Within ML-DFT (r2SCAN), monoclinic Zn2Au3B [C2/m] is found to have a color coordinate L* of 85.0.
orthorhombic Zr3As2P4 [Pmmn] was studied in ML-DFT (r2SCAN), where its percentage of solar radiation absorbed by an opaque slab equals 48.2 %.
Within ML-DFT (r2SCAN), hexagonal NbKO2 [P63/mmc] is found to have an effective LO phonon energy ħω_LO of 54.2 meV.
tetragonal HgZnZr3ThS10 [P4/n] was studied in ML-DFT (r2SCAN), where its predicted smallest direct gap including spin–orbit coupling (SOC) equals 1.27 eV.
Within ML-r2SCAN+U+rVV10, triclinic C6H20CuF2Ag12 [P-1] is found to have a universal anisotropy index (5G_V/GR + KV/KR − 6) of 1.76.
Within ML-r2SCAN+rVV10, hexagonal CaSb2As2 [P63/mmc] is found to have a universal anisotropy index (5G_V/GR + KV/KR − 6) of 0.89.
monoclinic Ti4Sc2N3S3 [C2/c] was studied in ML-DFT (r2SCAN), where its cell volume per atom equals 12.8 A^3/atom.
hexagonal Fe8Mg9Ca3Te4O36 [P63mc] was studied in ML-r2SCAN+U and HSE06, where its ωLO,max equals 802 1/cm.